Rough figures, taken from calculations and perturbed at random

hexagonal GaN, Mg on Ga's site next to S on N's site by approximate HSE06 -> binding energy, neutral complex from neutral partners 3.87 eV